Predictions of a model fitted to DFT:

Y2CoSi3 [P63/mmc] / ML-DFT (r2SCAN) / electron-phonon resistivity at 300 K: 39.3 uOhm cm
K5AlO4 [Pbca] / ML-r2SCAN+U / B_0: 38.7 GPa
CaLa4Mg [Pmma] / ML-DFT (r2SCAN) / plasma frequency ω_p: 1.99 eV
Zn₃Cu₂F₁₂ [Pnnm] / ML-DFT (r2SCAN) / formation energy from the elements: -2.10 eV/atom
Ni₂Se₃O₈(110) surface [C2/c] / ML-RPBE / RPBE adsorption energy of OH: 1.58 eV
Mn₉Fe₆Co₃Ni₃₆Ag₂ [Cm] / ML-DFT (r2SCAN) / plasma frequency ω_p: 4.49 eV
La₆Sc₃CdCo₅Ni₆(001) surface [P2/m] / ML-DFT (r2SCAN) / H₂O adsorption energy using the regularized-restored SCAN (r²SCAN) functional: -0.67 eV
film of Rh(111) on TaSi₂(112̄1) / ML-r2SCAN+rVV10 (remark: this method failed a lab check) / reversible work per unit area to separate the interface into two free surfaces: 5.09 J/m²
ordered Ti₂Mo₀.₄W₀.₆O₇(101) surface [Pm], from the bulk band edges / ML-DFT (r2SCAN) / valence band maximum below the vacuum level: 7.93 eV
plutonium trioxide (PuO₃) [Aea2] / ML-DFT (r2SCAN) / static dielectric constant κ: 15.5
LaPa₂Te₆Br₆ [C2/m] / ML-r2SCAN+rVV10 / shear modulus μ: 8.1 GPa
NaV(HPO₄)(PO₄) [I4̄] / ML-hybrid DFT (HSE06) / high-frequency relative permittivity: 2.80
TmFe₂Ge₂(001) surface [I4/mmm] / ML-DFT (r2SCAN) / work function: 2.93 eV
Cd₀.₈₁₂₅Zn₀.₁₈₇₅Se/In₀.₇₅Ga₀.₂₅As₀.₈₁₂₅P₀.₁₈₇₅ heterostructure, (001) orientation, at the in-plane lattice constant of In₀.₅Al₀.₅As / ML-HSE06+SOC (remark: this method failed a lab check) / CBO (In₀.₇₅Ga₀.₂₅As₀.₈₁₂₅P₀.₁₈₇₅ − Zn₀.₁₈₇₅Cd₀.₈₁₂₅Se): -0.08 eV
SrTe [Fm-3m], Co on Sr's site / ML-r2SCAN+rVV10 with HSE06 band edges (remark: further charges may be stable) / trap level E_t − E_v (0/-1): 1.47 eV
single-layer TiS₃ supported on Au(110) / ML-r2SCAN+rVV10 / unrelaxed W_sep: 0.79 J/m²
Si₂₇.₂Na₅.₈Zr₃.₃O₆₃.₈ glass / ML-r2SCAN+rVV10 (remark: a learned potential made the glass) / tensile modulus: 61 GPa
ordered FrK₀.₄Rb₀.₆S [Pmc2₁], interstitial Rb, in the growth regime where the defect forms most readily / ML-r2SCAN+rVV10 with HSE06 band edges (remark: further charges may be stable) / defect formation energy at mid-gap: 0.25 eV
Li2ZnSiSe3S [P1] / ML-r2SCAN+rVV10 / formation energy from the elements: -1.02 eV/atom
ZrVSi contact on ZnTe(001) / ML-r2SCAN with HSE06 band edges (remark: this method failed a lab check) / Schottky barrier Φ_n: 1.27 eV
calcium metasilicate (CaSiO₃) [P2₁/c] / ML-r2SCAN+U (remark: without LO-TO splitting) / ω_max(Γ): 1082 cm-1
Mg₂Ga₂O₅ [P2] / ML-DFT (r2SCAN) / static dielectric constant κ: 10.2
Ba₃Ca₂Yb₄Al₈O₂₃ [C2/m] / ML-DFT (r2SCAN) / average electron effective mass: 48 mₑ
amorphous As20Se54Te26 / an ML model of a learned potential / mass density (ρ): 4.70 g cm⁻³